Approximate values: calculated results with some random noise added.

According to approximate r2SCAN+rVV10 with HSE06 band edges, the conduction band discontinuity ΔE_c (positive if higher in SnO) for P4/nmm SnO(001) on I4mm BaSrTi2O6(110) [perovskite (100)] equals about -0.7 eV.
Approximate r2SCAN (Ansatz, on VASP's structure) | the Al-doped a-Ti0.50Si0.50/Si contact (sample 2, dopant on Si site 1 in plane 3, with 4 Si neighbors) | change in electron Schottky barrier height | about 0.25 eV
This section concerns AlAs0.25P0.6875Sb0.0625/Al0.875Ga0.125As0.875P0.125 on GaP0.9375Sb0.0625(001), whose valence band discontinuity ΔE_v (positive if higher in AlAs0.25P0.6875Sb0.0625) in approximate HSE06 + SOC is -0.32 eV.
For the segregation energy normalised per defect of a Σ7(123) grain boundary in Rh with H in hole 1 and S in hole 3 and H for its roomy atom and P for its tight atom, approximate r2SCAN (VASP, on a learned potential's structure, coarse mesh, grain ang: 13, relaxed ang: 9) yields about -0.96 eV.
Approximate r²SCAN puts the impurity energy in bulk germanium relative to bulk silicon for interstitial lithium at the interface of germanium grown on (001)-oriented silicon (1.69 × 10¹⁴ atoms per square centimeter) at about 0.12 eV.
Next is Ge replacing Al or In at the interface of In0.5Al0.5As grown on InP(001) (0.72 × 10¹⁴ atoms per square centimeter), where approximate r²SCAN puts the dopant energy at the interface relative to that in bulk In0.5Al0.5As at -0.1 eV.
This section concerns a film of monoclinic SrNb2O6(010) on tetragonal Cu2ZnGeS4(110), whose valence band discontinuity ΔE_v (positive if higher in SrNb2O6) in approximate r2SCAN+rVV10 with HSE06 band edges is -2.47 eV.
The short answer is that the approximate r²SCAN ΔE (substituting for Ga in In0.25Ga0.75As atomic layer 2, relative to the main interface site) for Mg in place of Ga or In at the interface of In0.25Ga0.75As on GaAs(001) (1.56×10¹⁴ per cm²) is -0.01 eV.
Going by approximate r2SCAN+rVV10 with HSE06 band edges, the conduction band discontinuity ΔE_c (positive if higher in CF) for 1L-CF/1L-SnS should be -1.35 eV.
